These notes report only estimates from a machine-learned model of what the named methods would give, not calculations or measurements. Some random noise has been added.

We report the ML-predicted r²SCAN segregation energy for the Zr<sub>5</sub>Ge<sub>3</sub>/Ge(111) interface with interstitial manganese (remark: an idealized interface) as about -3.1 eV.
Question: For substitutional tin on the Si site at the plane of contact between TiIr (relaxed from COD 1523519) and Si(110) (remark: an idealized interface), what is the interface segregation energy in ML-predicted r²SCAN? Answer: about -0.4 eV.
The short answer is that the ML-predicted r²SCAN segregation energy (minimum dopant energy over interface sites minus its energy within the semiconductor) for an extra boron atom between lattice sites at the interface between NiGa and Si(111) (remark: an idealized interface) is about -3.00 eV.
In ML-predicted r²SCAN, the solute segregation energy (energy with the dopant at its preferred interface site less that with it in the semiconductor) associated with the Y<sub>3</sub>Si<sub>5</sub>/Ge(110) heterointerface hosting antimony substituting for Ge (remark: an idealized interface) is about -1.6 eV.
We report the ML-predicted r²SCAN minimum segregation energy (interface minus semiconductor interior, at the most favourable site) for one titanium atom in an interstitial position at an interface site in the Hf<sub>5</sub>Ge<sub>3</sub>/Si(110) stack (remark: an idealized interface) as -2.26 eV.
At the ML-predicted r²SCAN level, the segregation energy (best interface site versus semiconductor bulk, negative values favour pile-up) for a single molybdenum interstitial at the Sn/SiGe(110) interface (remark: an idealized interface) is -0.46 eV.
For a system consisting of the titanium interstitial where a-TiO<sub>2</sub> meets Si(001) (remark: an idealized interface; a learned potential made the glass), the ML-predicted r²SCAN interface segregation energy (lowest-energy interface site minus semiconductor bulk site) is -1.8 eV.
Within ML-predicted r²SCAN, the interfacial dopant segregation energy for the nitrogen-on-Ge substitution where a-Al<sub>2</sub>Si<sub>2</sub>O<sub>7</sub> meets Ge(001) (remark: an idealized interface; a learned potential made the glass) comes to -1.08 eV.
Applied to a single hydrogen interstitial at the junction of Ag and Ge(111) (remark: an idealized interface), ML-predicted r²SCAN gives the interfacial dopant segregation energy as -1.1 eV.
Our ML-predicted r²SCAN estimate of the solute segregation energy (energy with the dopant at its preferred interface site less that with it in the semiconductor) for the magnesium-on-Si substitution at the interface between Ni<sub>2</sub>In<sub>3</sub> and Si(001) (remark: an idealized interface) is -3.5 eV.
Property: interfacial segregation energy (energy at the preferred interface site, taking the semiconductor interior as zero); system: one chromium atom in an interstitial position at the interface of Si(111) with an overlayer of Pb (fcc) (remark: an idealized interface); ML-predicted r²SCAN value: -0.54 eV.
For the interfacial segregation energy (energy at the preferred interface site, taking the semiconductor interior as zero) for substitutional tin sitting between the PdGe film and the Ge(111) surface (remark: an idealized interface), the ML-predicted r²SCAN value is -0.7 eV.
Our ML-predicted r²SCAN estimate of the interface segregation energy for a single manganese interstitial at the interface of SiGe(001) with an overlayer of a-La<sub>0.9</sub>Ga<sub>0.1</sub>O<sub>1.5</sub> (remark: an idealized interface; a learned potential made the glass) is 0.20 eV.
We report the ML-predicted r²SCAN interface segregation energy for fluorine at an interstitial site at the junction of Sr (fcc) and Si(111) (remark: an idealized interface) as -4.7 eV.
The table lists the ML-predicted r²SCAN best-site segregation energy for silicon on the Ge sublattice at the interface that Ge(110) forms with NiB (remark: an idealized interface) as about -0.25 eV.
The predicted segregation energy (best interface site versus semiconductor bulk, negative values favour pile-up) for bismuth on the Si sublattice at the boundary between Si(001) and a film of La<sub>3</sub>In (remark: an idealized interface), using ML-predicted r²SCAN, is -1.8 eV.
